Rough figures, taken from calculations and perturbed at random.

System: the hydrogen interstitial neighboring a rhenium-on-tungsten substitution (H_i–Re_W) in 2H-WS2 (P63/mmc) (remark: the donor level of Re_W is probably too deep); functional: approximate HSE06; binding energy Eb (neutral pair from neutral constituents, positive = bound): 1.08 eV.
Applied to Si replacing Al or Ga at the interface of AlAs grown on GaAs(001) (1.56×10¹⁴ atoms/cm²), approximate r²SCAN gives the energy on the Al site in the first atomic layer of AlAs relative to the main interface site as about 0.0 eV.
This section concerns the arsenic dopant replacing silicon at site 1 of atomic plane 3 (coordinated by 4 Si) at the interface between silicon and amorphous Ti0.33Si0.67, sample 1, whose change in n-type Schottky barrier height in approximate r²SCAN (VASP, relaxed) is -0.6 eV.
The approximate r²SCAN+rVV10 with HSE06 band edges data give the conduction band offset Ec(GeO2) − Ec(ZrO2) for tetragonal ZrO2 (100) covered by tetragonal GeO2 (100) as -1.9 eV.
For migration of the chromium interstitial in Al2O3 (R-3c, corundum, triply positive, unpaired electrons: 3) (remark: 1 of the search's elastic bands or relaxations gave no result, which could hide a lower path), the Em along [0 0 1] expected from approximate r²SCAN is 3.28 eV.
For CoSi2 on BP(001) (remark: this method failed a lab check: a barrier's change between two contacts on one III–V crystal; this method failed a lab check: a barrier's change between two nitrides or other such compounds on Si or Ge), we find the approximate r²SCAN with HSE06 band edges p-type Schottky barrier height to be 0.7 eV.
For the conduction band offset Ec(MoS2) − Ec(AlInAs2) of AlInAs2 (112) [zincblende (110)] covered by hexagonal MoS2 (0001), approximate r²SCAN+rVV10 with HSE06 band edges yields -0.5 eV.
Checked the approximate r²SCAN upper bound on the 3D migration barrier for migration of the molybdenum interstitial in ZnO (P63mc, wurtzite, net charge +4, unpaired electrons: 2) (remark: In r2SCAN a form with the displaced host atom further from the guest, or the host further rearranged, lies up to 0.8 eV below the lowest compact form) and got 1.60 eV.
Our approximate r²SCAN estimate of the migration barrier within the (1 1 1) plane for migration of the carbon interstitial in CaF2 (Fm-3m, fluorite-type, doubly negative, unpaired electrons: 2) (remark: In r2SCAN a form with the displaced host atom further from the guest, or the host further rearranged, lies up to 0.3 eV below the lowest compact form) is 0.48 eV.
What does approximate HSE06 give for the binding energy Eb (neutral pair from neutral constituents, positive = bound) of the fluorine interstitial neighboring a lanthanum-on-hafnium substitution (F_i–La_Hf) in baddeleyite-type HfO2 (remark: the host may rearrange around La_Hf–F_i(0); the host may rearrange around F_i(0); F_i can rearrange into a lower defect)? 2.36 eV.
We consider boron substituted for silicon at site 3 (next to 1 Ge and 3 Si) in atomic plane 5 of wide sample 3 of an amorphous Ti0.50(Si,Ge)0.50 contact on Si0.5Ge0.5, for which the approximate r²SCAN (VASP, relaxed) change in n-type Schottky barrier height is about 0.3 eV.
According to approximate PBE0, the (-1/+1) defect level above the top of the valence band for the hydrogen interstitial (H_i) in cubic Y2O3 (Ia-3) equals 3.65 eV.
